Estimated by a model fitted to DFT

When As₂O₅(100) (P2₁2₁2₁)/TiPtGe(100) (F4̄3m) is calculated with ML-estimated r²SCAN+rVV10, the ideal work of separation is 2.95 J m-2. When Ge₂ON₂(110) (Cmc2₁)/ThOSe(001) (P4/nmm) is calculated with ML-estimated r²SCAN+rVV10, the ideal work of separation is 0.46 J m-2. When Fm-3m GeTe(100) on P-62m CaAgAs(10-10) is calculated with ML-estimated r²SCAN+rVV10, the ideal work of separation is 1.17 J m-2. We ran ML-estimated r²SCAN+rVV10 on Mg(0001) (P6₃/mmc)/GdGaO₃(001) (Pnma) (remark: this method failed a lab check: work of separation) and found that its ideal work of separation is 1.37 J m-2. When TiGa₃(112) (I4/mmm)/TaB(010) (Cmcm) is calculated with ML-estimated r²SCAN+rVV10, the ideal work of separation is 4.19 J m-2. When Rb₂PtC₂(112̄0) (P3̄m1)/CaCN₂(011̄2) (R3̄m) is calculated with ML-estimated r²SCAN+rVV10, the ideal work of separation is 0.52 J m-2. When P-3m1 Sb2Te(0001) on F-43m AlSb(111)B is calculated with ML-estimated r²SCAN+rVV10 (remark: this method failed a lab check: work of separation), the ideal work of separation is 0.48 J m-2. We ran ML-estimated r²SCAN+rVV10 on CoSn₂(101) (I4/mcm)/YCo₅(101̄0) (P6/mmm) and found that its ideal work of separation is 2.86 J m-2. When Pd₃Sn(100) (Pm3̄m)/Ni₃Sn₄(201̄) (C2/m) is calculated with ML-estimated r²SCAN+rVV10, the ideal work of separation is 3.07 J m-2. We ran ML-estimated r²SCAN+rVV10 on ScNbO₄(110) (P2/c)/Ba₂HfS₄(001) (I4/mmm) and found that its ideal work of separation is 0.74 J m-2. We ran ML-estimated r²SCAN+rVV10 on AuSn(101̄1) (P6₃/mmc)/ScPt(111) (Pm3̄m) and found that its ideal work of separation is 2.44 J m-2. We ran ML-estimated r²SCAN+rVV10 on PdSe(001) (P4₂/mbc)/GdTaO₄(001) (P2/c) and found that its ideal work of separation is 0.54 J m-2. We ran ML-estimated r²SCAN+rVV10 on the La(111)/TaSi₂(101̄1) (C40 structure) interface (remark: this method has passed no lab check, and failed one on pairs that react) and found that its ideal work of separation is 2.84 J m-2. When I4/mcm V5Si3(100) on I4/mmm Ba2ZrO4(001) is calculated with ML-estimated r²SCAN+rVV10 (remark: this method failed a lab check: work of separation), the ideal work of separation is 1.54 J m-2. When V(110) on Mo5Si3(101) (W5Si3 structure) is calculated with ML-estimated r²SCAN+rVV10 (remark: this method has passed no lab check, and failed one on pairs that react), the ideal work of separation is 5.16 J m-2. When Zr₃Te(101) (I4̄)/Zr(0001) (P6₃/mmc) is calculated with ML-estimated r²SCAN+rVV10, the ideal work of separation is 2.96 J m-2. We ran ML-estimated r²SCAN+rVV10 on MoN(112̄0) (P6₃mc)/Sr₂Ge(010) (Pnma) (remark: this method failed a lab check: work of separation) and found that its ideal work of separation is 2.25 J m-2. When Rb₂PtS₂(011) (Immm)/GeTe(110) (Fm3̄m) is calculated with ML-estimated r²SCAN+rVV10, the ideal work of separation is 0.37 J m-2. We ran ML-estimated r²SCAN+rVV10 on LuIr₂(111) (Fd3̄m)/TaSi₂(0001) (P6₄22) and found that its ideal work of separation is 5.21 J m-2. We ran ML-estimated r²SCAN+rVV10 on AlB₂(101̄1) (P6/mmm)/GeSe(100) (Pnma) (remark: this method failed a lab check: work of separation) and found that its ideal work of separation is 0.58 J m-2. We ran ML-estimated r²SCAN+rVV10 on HfRu(100) (Pm3̄m)/KI(100) (Fm3̄m) (remark: this method failed a lab check: work of separation) and found that its ideal work of separation is 0.87 J m-2. When CoPt(001) (P4/mmm)/NbSi₂(101̄1) (P6₂22) is calculated with ML-estimated r²SCAN+rVV10, the ideal work of separation is 4.43 J m-2. When Rh(111) (Fm3̄m)/PrPt₂(100) (Fd3̄m) is calculated with ML-estimated r²SCAN+rVV10, the ideal work of separation is 3.87 J m-2. We ran ML-estimated r²SCAN+rVV10 on SrHg(100) (Pm3̄m)/CaF₂(110) (Fm3̄m) (remark: this method failed a lab check: work of separation) and found that its ideal work of separation is 0.59 J m-2.